Throughout this document, values are a machine-learned model's estimates of what the named functional would produce, not calculations or measurements. Some random noise has been added.

Density functional theory with ML-HSE06 puts the binding energy (drop in energy from two distant neutral defects to one neutral pair) for the nearest-neighbour configuration of a single W atom replacing Ge and an interstitial Ni atom in SiGe at 2.4 eV.
ML-HSE06 puts the attachment energy (one extra neutral interstitial joining a neutral cluster, positive if bound) for an interstitial W atom attached to a vacancy whose nearest neighbours include three N in germanium at 4.0 eV.
System: interstitial Al next to the S-on-Ge substitution in SiGe; functional: ML-HSE06; pair stabilization energy (energy saved by combining two neutral defects into a neutral complex): about 2.6 eV.
If ML-HSE06 is used for Ni on a host lattice site and one Zr atom in an interstitial position on neighbouring sites in Si (Fd-3m) (remark: all defects neutral), the resulting defect-pair binding energy is 2.3 eV.
For one Zr atom in an interstitial position as a nearest neighbour of Na at a site normally held by Ge in SiGe (F-43m) (remark: all defects neutral), the defect-defect binding energy expected from ML-HSE06 is 2.70 eV.
The value we adopt for the ML-HSE06 binding energy (neutral pair relative to its separate neutral parts, positive if bound) of substitutional W directly beside Hf substituting for Si in Si is about 2.10 eV.
ML-HSE06 | a vacancy with two Mg and two In on neighbouring lattice sites in Ge (Fd-3m) | total association energy (energy released when the vacancy and all dopants come together, all species neutral) | about 4.5 eV
Density functional theory with ML-HSE06 puts the interstitial-to-cluster binding energy for the Ta interstitial held at the TeV cluster in silicon (remark: all defects neutral) at 3.1 eV.
